Machine-learning estimates, not calculations

ML-estimated DFT-HSE06 run on zinc-blende Si0.5Ge0.5 (F-43m), C_i-Ga_Si, ordered alloy (remark: shallow levels aren't counted) finished: (0/−) defect level below the bottom of the conduction band = 0.6 eV
ML-DFT-HSE06 run on alpha-quartz SiO2, Sc_Si-Hf_Si (remark: shallow levels aren't counted) finished: (0/−) defect level below the bottom of the conduction band = 5.86 eV
ML-DFT-HSE06 run on hexagonal La2O3 (P-3m1), H_i-As_O (remark: shallow levels aren't counted) finished: (2+/0) defect level below the bottom of the conduction band = 2.99 eV
ML-DFT-HSE06 run on AlN, I_N-Be_Al (remark: shallow levels aren't counted) finished: (+/−) defect level below the bottom of the conduction band = 0.65 eV
ML-predicted DFT-HSE06 run on cubic BAs (F-43m), V_As-O_As (remark: shallow levels aren't counted) finished: (2+/+) defect level below the bottom of the conduction band = 1.76 eV
estimated DFT-HSE06 run on HfSiO4 (I41/amd), W_Si-Fe_Hf (remark: shallow levels aren't counted) finished: (3−/4−) defect level below the bottom of the conduction band = 0.28 eV
ML-predicted DFT-HSE06 run on 4H-SiC, V_C-P_Si (remark: shallow levels aren't counted) finished: donor ionization energy (+/0) = 1.26 eV
surrogate DFT-HSE06 run on alpha-Al2O3 (R-3c), Ni_i-Li_i (remark: shallow levels aren't counted) finished: (2+/+) defect level below the bottom of the conduction band = 4.25 eV
ML-estimated DFT-HSE06 run on wurtzite BeO (P63mc), C_i-Ga_Be (remark: shallow levels aren't counted) finished: (3+/2+) defect level below the bottom of the conduction band = 7.2 eV
ML-DFT-HSE06 run on tetragonal rutile SnO2, Cu_i-C_O (remark: shallow levels aren't counted) finished: (0/−) defect level below the bottom of the conduction band = 0.07 eV
surrogate DFT-HSE06 run on Si2N2O (Cmc21), O_N-Hf_Si (remark: shallow levels aren't counted) finished: (−/3−) defect level below the bottom of the conduction band = 0.63 eV
estimated DFT-HSE06 run on ZnGaInO4 (P2/m), H_i-Ge_Zn, ordered alloy (remark: shallow levels aren't counted) finished: (3+/+) defect level below the bottom of the conduction band = 0.07 eV
ML-DFT-HSE06 run on HfO2 (Pca21), V_O-B_Hf (remark: shallow levels aren't counted) finished: (0/−) defect level below the bottom of the conduction band = 1.68 eV
estimated DFT-HSE06 run on argutite (GeO2), Sc_Ge-La_Ge (remark: shallow levels aren't counted) finished: donor ionization energy (+/0) = 3.12 eV
estimated DFT-HSE06 run on fluorite CaF2, H_i-Si_Ca (remark: shallow levels aren't counted) finished: (3+/+) defect level below the bottom of the conduction band = 5.3 eV
estimated DFT-HSE06 run on ceria (CeO2), P_O-B_Ce (remark: shallow levels aren't counted) finished: (4+/2+) defect level below the bottom of the conduction band = 1.57 eV
ML-DFT-HSE06 run on wurtzite ZnO (P63mc), F on O's site next to interstitial vanadium (V, which isn't a vacancy) (remark: shallow levels aren't counted) finished: (4+/3+) defect level below the bottom of the conduction band = 1.75 eV
surrogate DFT-HSE06 run on monoclinic ZrO2 (P21/c), W_Zr-Be_Zr (remark: shallow levels aren't counted) finished: (−/2−) defect level below the bottom of the conduction band = 1.19 eV
ML-predicted DFT-HSE06 run on cubic Y2O3 (Ia-3), V_Y-P_Y (remark: shallow levels aren't counted) finished: (2+/−) defect level below the bottom of the conduction band = 4.17 eV
ML-DFT-HSE06 run on GaN, Ga_N-As_N (remark: shallow levels aren't counted) finished: donor ionization energy (+/0) = 1.33 eV
estimated DFT-HSE06 run on ZnSe, Sc_Zn-Cl_Se (remark: shallow levels aren't counted) finished: (2+/0) defect level below the bottom of the conduction band = 0.22 eV
ML-predicted DFT-HSE06 run on bixbyite In2O3, N_i-K_i (remark: shallow levels aren't counted) finished: donor ionization energy (+/0) = 0.88 eV
ML-estimated DFT-HSE06 run on β-Ga2O3 (C2/m), Sn on Ga's site next to interstitial Be (remark: shallow levels aren't counted) finished: (3+/+) defect level below the bottom of the conduction band = 0.63 eV
ML-estimated DFT-HSE06 run on β-Si3N4 (P63/m), Na on Si's site next to Ti on Si's site (remark: shallow levels aren't counted) finished: (−/2−) defect level below the bottom of the conduction band = 3.56 eV